Approximate values from a learned model for materials that may not exist (not simulated directly):

ML-r2SCAN meta-GGA predicts that hexagonal DyCuSb in P63mc has an rms electron group velocity at EF of 5.4 ×10⁵ m/s.
ML-r2SCAN meta-GGA predicts that monoclinic BaZr3Cd5O15 in C2/m (at 300 K) has a frequency at which the normalised accumulated lattice thermal conductivity reaches 90% of 167 cm^-1.
ML-r2SCAN+U+rVV10 shifted to the HSE06 gap predicts that rhombohedral SrNi3F8 in R-3m has an optical anisotropy Δn in the long-wavelength limit of 0.03.
ML-r2SCAN+rVV10 gives orthorhombic Cs2EuCl4 in P212121 a vibrational free energy F_vib at T = 1000 K of -545 meV/atom.
ML-r2SCAN meta-GGA gives tetragonal MoPd12Al3 in P4/mmm an interband ε2 at 0.75 eV of 55.
ML-r2SCAN meta-GGA predicts that rhombohedral Zn3In2Se6 in R3 has a band-gap shift per unit pressure of 37 meV/GPa.
ML-r2SCAN+rVV10 gives orthorhombic ZnGaSe2 in Pnnm a predicted volume deformation potential of the band gap aV of 0.5 eV.
ML-r2SCAN+SOC gives tetragonal Cs2TiI2Cl4 in I4/mmm a SOC-induced conduction-band spin splitting of 0 meV.
ML-r2SCAN+rVV10 gives PdSeO in P3m1 a single-crystal elastic constant C33 of 58 GPa.
ML-r2SCAN+rVV10 gives hexagonal Y2AsTe in P63/mmc a percentage of solar radiation absorbed by an opaque slab of 62 %.
ML-r2SCAN shifted to the HSE06 gap gives monoclinic Na2InCrSe4 in P2/m an optical anisotropy Δn in the long-wavelength limit of 0.27.
ML-r2SCAN+rVV10 gives orthorhombic KCu2NbSe4 in Ama2 a κ_min of 0.39 W/(m·K).
ML-r2SCAN+rVV10 with HSE06 band edges gives a CaO(100)/TaRuSb(110) stack a conduction band offset ΔEc (positive if lower in the substrate) of 0.9 eV.
ML-r2SCAN meta-GGA gives triclinic Hf6Tl5Zn4Fe2Pd19 in P1 a transverse contraction ratio of 0.36.
ML-r2SCAN+rVV10 predicts that rhombohedral KErGeCl6 in R3m has an energy separation between the two highest valence bands of 0.88 eV.
ML-r2SCAN+rVV10 predicts that amorphous P-Zn-Se (36 at.% Zn and 28 at.% Se, balance P) (remark: a learned potential made the glass) has an average number of nearest neighbors per atom of 4.